# Approximate values from a learned model for possibly hypothetical materials (not calculations)

Task: estimate the ML-HSE06 with spin–orbit coupling result for Al0.125Ga0.875As/AlAs0.5625Sb0.4375 on InP(001) (remark: this method failed a lab check).
Answer: CBO (AlAs0.5625Sb0.4375 − Al0.125Ga0.875As) 0.52 eV

Task: estimate the ML-r2SCAN meta-GGA result for a (10-14)-oriented surface of rhombohedral Sc3IrO (R-3c).
Answer: surface energy per unit area 1.47 J m-2

Q: What does ML-HSE06 hybrid DFT give for an interstitial H atom (H_i) in orthorhombic Ba2Sc6Se9S4 (Pmm2) (remark: further charges may be stable)?
A: The trap level Et − Ev (+/0) is 1.22 eV.

Q: What does ML-r2SCAN+rVV10 give for a-MgO–ZrO2 (91 mol% MgO, 9 mol% ZrO2) (remark: a learned potential made the glass)?
A: The dens. is 3.26 g/cc.

Task: estimate the ML-r2SCAN+rVV10, quasi-harmonic to first order result for monoclinic Nb3Mn4S2 (C2/m).
Answer: r2SCAN-calculated average linear thermal expansivity at T = 300 K 11.5 10⁻⁶/K

Q: What does ML-HSE06 hybrid DFT give for a (1 0 0)-oriented surface of triclinic YSbO3 (P1) (from the bulk band edges)?
A: The ionization potential (IP) is 5.85 eV.

Q: What does ML-r2SCAN meta-GGA give for the (102) surface of Ta3Ru4Sn (Pmmm)?
A: The work function Φ is 4.27 eV.

Q: What does ML-r2SCAN meta-GGA give for tetragonal Sr8In12CN7 (I4/mmm)?
A: The bulk modulus K is 57 GPa.

Task: estimate the ML-r2SCAN+rVV10 with HSE06 band edges result for I4/mcm Zr2Ni(101) on F-43m ZnS(111)A, fit 2 (remark: this method failed a lab check).
Answer: φBn 1.18 eV

Q: What does ML-r2SCAN meta-GGA give for orthorhombic Lu4PuGe2S12 (Pmmn)?
A: The average lattice thermal conductivity κL at 300 K without isotope scattering (Boltzmann transport equation, r2SCAN) is 3.5 W/(m·K).

Q: What does ML-r2SCAN meta-GGA give for ZrNi2Si2 in contact with Si(001), with S segregated at the interface?
A: The areal energy density of the interface is 1.09 J m-2.

Task: estimate the ML-r2SCAN+rVV10 result for trigonal Rb2Mg7Cd2Te6Se4 (P3m1).
Answer: predicted VBM–CBM gap 1.51 eV